# Neural-network predictions

compound  symmetry  case  method  remark  result
Y0.52Si0.48O0.87N0.58 glass  -  -  an ML model of a learned potential  -  density (d) 4.22 g cm⁻³
Sc3C2O  P63/mmc  -  ML-r²SCAN+rVV10  -  bulk elastic modulus 167 GPa
(10-10) Nb7Co6Mo8Sn7 surface  P3m1  -  ML-RPBE  -  adsorption energy of OOH calculated with the RPBE functional 2.28 eV
LiGaV4O8  I-4  -  ML-r²SCAN+U and HSE06  -  total (electronic + ionic) dielectric constant 11.4
Al2SbP  P-4m2  Al_{i} migration, ion charge: 3, path: the easiest  ML-r²SCAN+rVV10 on a learned potential's paths  -  barrier height for migration 0.66 eV
CuGaO2  R-3m  Mg on Ga's site, in the growth that favours it most  ML-r²SCAN with HSE06 band edges  further charges may be stable  formation energy for EF in the middle of the band gap -0.19 eV
Al0.5In0.5As/InP0.75As0.25 (substrate: InP(001))  -  -  ML-HSE06 with spin–orbit coupling  this method failed a lab check  CBO (InAs0.25P0.75 − In0.5Al0.5As) -0.35 eV
Sb7Rh7S22  P-1  -  ML-DFT-r2SCAN  -  effective mass of a hole (m*h) 1.52 m₀
Sc0.59Si0.41O1.58N0.083 glass  -  -  an ML model of a learned potential  -  density (d) 3.21 g cm⁻³
CdAl4P4Se  R3m  -  ML-HSE06 with spin-orbit coupling where it matters, averaged at 300 K, over all directions  -  avg. mh* at the HSE06 level 0.80 m₀
Ge11Si14Se60S15 glass  -  -  ML-DFT-r2SCAN  a learned potential made the glass  static relative permittivity 6.29
(111) MnSiSb surface  Fmmm  -  ML-DFT-r2SCAN  -  surface formation energy 0.48 J/m^2